Formula & Space group & System & Functional & Remark & Transition level above valence band (+1/0) [eV] \\
\hline
ordered Hg$_{0.75}$Zn$_{0.25}$S & P$\bar{4}$3m & Ni$_{\mathrm{Zn}}$ center & ML-HSE06 & further charges may be stable & 0.2 \\